A fitted model's guesses.

crystal, space group, method, remark, result
AgSbP2O8, "P-3, #147", ML-HSE06+D3, -, E_f -1.77 eV/atom
Fe4Ni15As, P4/mmm, ML-DFT (r2SCAN), -, ħω_p 3.93 eV
V2C on β-Ga2O3(100), -, ML-r²SCAN with HSE06 band edges, this method failed a lab check, n-SBH 0.21 eV
Sr2PdO3(001) [Immm] with a HgI2(001) [P4_2/nmc] overlayer, -, ML-r²SCAN+rVV10 with HSE06 band edges, -, valence-band offset (film minus the substrate) -0.99 eV
Co(0001) on top of Ta3N5(110), -, ML-r²SCAN+rVV10 with HSE06 band edges, -, n-SBH 0.41 eV
β-Al0.5Ga1.5O3/β-Al1.25Ga0.75O3 on β-AlIn0.5Ga0.5O3(010), -, an ML model of a dielectric-dependent hybrid + SOC, this method failed a lab check, valence-band offset (first layer minus the second layer) 0.16 eV
"BeSe(110) [F-43m]/BeO(10-10) [P6_3mc] junction, fit 3", -, ML-r²SCAN+rVV10, this method failed a lab check, ideal work of separation 0.43 J m⁻²
LaCuBS3, C2/m, ML-hybrid DFT (HSE06), -, estimated VBM–CBM gap 1.77 eV
(111) NbGaSrCaO6 surface, "F-43m, #216", ML-DFT (r2SCAN), -, specific surface energy 1.53 J m⁻²
Bi6Te41Se53 glass, -, ML-r²SCAN with HSE06's shift, a learned potential made the glass; this method failed a lab check, estimated Tauc gap 0.79 eV
(101) Ta2CaS3O3 surface, "P2_1, #4", ML-DFT (r2SCAN), -, E_vac − E_VBM 6.37 eV
IrSiO4, "P2_1, #4", ML-DFT (r2SCAN), -, K0 180 GPa